a-Ti$_{31}$Sb$_5$Se$_{64}$ (at.%) / ML-r2SCAN+rVV10 (remark: a learned potential made the glass) / density 4.55 g/cm^3